1. Cr1 Ir1 Ru6 Zn1 (P-42m): ML-r²SCAN largest intraband plasma frequency 4.81 eV
2. NbFe6Ge6 (P6/mmm), (10-11) surface: ML-r²SCAN tensile surface stress τ averaged over in-plane directions 2.13 N/m
3. Au4 Co15 Pd21 Sb12 (C2/m): ML-r²SCAN CIELAB lightness L* 79.6
4. Co6 Ga4 Pd1 Rh2 Zn1 (Amm2): ML-r²SCAN vl 5.34 km s⁻¹